Output of a DFT surrogate for materials that may not exist (not calculations):

ML-DFT (r2SCAN) run on Sc₂Ti₃Co₄Pd₂Rh [Pm, monoclinic] finished: plasma frequency = 2.52 eV